ML-r²SCAN+rVV10 gives BAs (110) on a Ca4Sb2O (001) substrate (remark: this method failed a lab check) a work of separation per unit area of 0.53 J/m^2.
ML-r²SCAN+rVV10 gives Bi2Ti4O11 (201) on a NiAl (110) substrate (remark: this method failed a lab check) a work of separation per unit area of 1.27 J/m^2.
ML-r²SCAN+rVV10 predicts that ScB2 (10-11) on a Ba2CaWO6 (001) substrate (remark: this method failed a lab check) has a work of separation per unit area of 1.81 J/m^2.
ML-r²SCAN+rVV10 predicts that Ta2GaC (0001) on a LuNbO4 (110) substrate (remark: this method failed a lab check) has a work of separation per unit area of 1.63 J/m^2.
ML-r²SCAN+rVV10 predicts that Ba4As2O (001) on a BiNbO4 (010) substrate (remark: this method failed a lab check) has a work of separation per unit area of 1.27 J/m^2.
ML-r²SCAN+rVV10 gives PtSn2 (111) on a HfS3 (001) substrate (remark: this method failed a lab check) a work of separation per unit area of 0.37 J/m^2.
ML-r²SCAN+rVV10 predicts that Cu3Al (021) on a Si2CN4 (100) substrate (remark: this method failed a lab check) has a work of separation per unit area of 1.28 J/m^2.
ML-r²SCAN+rVV10 predicts that NaLuS2 (10-14) on a ZnAl2O4 (100) substrate (remark: this method failed a lab check) has a work of separation per unit area of 1.60 J/m^2.
ML-r²SCAN+rVV10 predicts that Pa-3 MgTe2(100) on F-43m InP(110) (remark: this method failed a lab check) has a work of separation per unit area of 0.58 J/m^2.
ML-r²SCAN+rVV10 gives Co2Si (101) on a Ge2As2Te5 (0001) substrate (remark: this method failed a lab check) a work of separation per unit area of 1.98 J/m^2.
ML-r²SCAN+rVV10 gives Ir2P (110) on an YCuO2 (10-10) substrate (remark: this method failed a lab check) a work of separation per unit area of 1.39 J/m^2.
ML-r²SCAN+rVV10 predicts that hexagonal GaN (10-10) on a SrRuO3 (101) substrate (remark: this method failed a lab check) has a work of separation per unit area of 2.34 J/m^2.